Approximate values from a learned model for real and hypothetical materials (not simulated directly).

## LaNi2Se (Cmc21)
ML-r2SCAN+rVV10 results
absorption cross section per unit volume of a small sphere in water from 400 to 700 nm: 16.1 μm²/μm³

## TiIrPdAl (No. 216)
ML-r2SCAN results
absorption cross section per unit volume of a small sphere in water from 400 to 700 nm: 11.9 μm²/μm³

## Zr3Zn11Ni3W (No. 3)
ML-r2SCAN results
absorption cross section per unit volume of a small sphere in water from 400 to 700 nm: 13.8 μm²/μm³

## In3S8 (No. 148)
ML-r2SCAN results
absorption cross section per unit volume of a small sphere in water from 400 to 700 nm: 5.41 μm²/μm³

## Mg3Nb4Zn9Fe8 (No. 26)
ML-r2SCAN results
absorption cross section per unit volume of a small sphere in water from 400 to 700 nm: 12.5 μm²/μm³

## SrCa4Si3 (P4/mmm)
ML-r2SCAN results
absorption cross section per unit volume of a small sphere in water from 400 to 700 nm: 12.1 μm²/μm³

## Mg3NiRh2Zn3 (P-62m)
ML-r2SCAN results
absorption cross section per unit volume of a small sphere in water from 400 to 700 nm: 19.3 μm²/μm³

## TmTa3Fe4 (No. 123)
ML-r2SCAN results
absorption cross section per unit volume of a small sphere in water from 400 to 700 nm: 10.3 μm²/μm³

## Ti3In4Si8MoPt3 (No. 156)
ML-r2SCAN results
absorption cross section per unit volume of a small sphere in water from 400 to 700 nm: 10.9 μm²/μm³

## LaCaNi2Ga4 (No. 38)
ML-r2SCAN results
absorption cross section per unit volume of a small sphere in water from 400 to 700 nm: 17.4 μm²/μm³

## Zr3V3In8Cu6Ge4 (No. 12)
ML-r2SCAN results
absorption cross section per unit volume of a small sphere in water from 400 to 700 nm: 11.4 μm²/μm³

## La2Sc3Ni30Au5 (No. 111)
ML-r2SCAN results
absorption cross section per unit volume of a small sphere in water from 400 to 700 nm: 15.8 μm²/μm³

## LaCdInIr3 (No. 156)
ML-r2SCAN results
absorption cross section per unit volume of a small sphere in water from 400 to 700 nm: 16.9 μm²/μm³

## Mg2ZrPt (No. 129)
ML-r2SCAN results
absorption cross section per unit volume of a small sphere in water from 400 to 700 nm: 16.9 μm²/μm³

## ZnRh3Te8 (No. 12)
ML-r2SCAN+rVV10 results
absorption cross section per unit volume of a small sphere in water from 400 to 700 nm: 15.7 μm²/μm³

## Pd2TiTe3 (No. 11)
ML-r2SCAN results
absorption cross section per unit volume of a small sphere in water from 400 to 700 nm: 13.7 μm²/μm³

## La6Ru2Pd (C2/m)
ML-r2SCAN results
absorption cross section per unit volume of a small sphere in water from 400 to 700 nm: 14.5 μm²/μm³

## HfFeRh2 (No. 225)
ML-r2SCAN results
absorption cross section per unit volume of a small sphere in water from 400 to 700 nm: 11.3 μm²/μm³

## Mg2TiZnPt2 (No. 12)
ML-r2SCAN results
absorption cross section per unit volume of a small sphere in water from 400 to 700 nm: 15.3 μm²/μm³

## AuSiSe (Pnma)
ML-r2SCAN+rVV10 results
absorption cross section per unit volume of a small sphere in water from 400 to 700 nm: 13.0 μm²/μm³

## La3Pt4In4 (No. 71)
ML-r2SCAN results
absorption cross section per unit volume of a small sphere in water from 400 to 700 nm: 16.3 μm²/μm³

## Ba3Rh4Co4 (I-43m)
ML-r2SCAN results
absorption cross section per unit volume of a small sphere in water from 400 to 700 nm: 15.6 μm²/μm³

## La4Ag3Ga (No. 38)
ML-r2SCAN results
absorption cross section per unit volume of a small sphere in water from 400 to 700 nm: 27.0 μm²/μm³

## ZnIn2Al3 (No. 8)
ML-r2SCAN results
absorption cross section per unit volume of a small sphere in water from 400 to 700 nm: 3.36 μm²/μm³

## half-Heusler HoAuPb
ML-r2SCAN results
absorption cross section per unit volume of a small sphere in water from 400 to 700 nm: 11.6 μm²/μm³

## V4MoSn (No. 123)
ML-r2SCAN results
absorption cross section per unit volume of a small sphere in water from 400 to 700 nm: 9.4 μm²/μm³

## ScMgZr2C (No. 123)
ML-r2SCAN results
absorption cross section per unit volume of a small sphere in water from 400 to 700 nm: 14.1 μm²/μm³

## Zr2Ir3 (No. 64)
ML-r2SCAN results
absorption cross section per unit volume of a small sphere in water from 400 to 700 nm: 10.0 μm²/μm³

## Mn2Se4GaGe (No. 166)
ML-r2SCAN results
absorption cross section per unit volume of a small sphere in water from 400 to 700 nm: 8.89 μm²/μm³

## ScRh6As5 (No. 65)
ML-r2SCAN results
absorption cross section per unit volume of a small sphere in water from 400 to 700 nm: 13.0 μm²/μm³

## Ag6AuBi (No. 38)
ML-r2SCAN results
absorption cross section per unit volume of a small sphere in water from 400 to 700 nm: 19.3 μm²/μm³

## Y2PtGa8 (No. 123)
ML-r2SCAN results
absorption cross section per unit volume of a small sphere in water from 400 to 700 nm: 11.9 μm²/μm³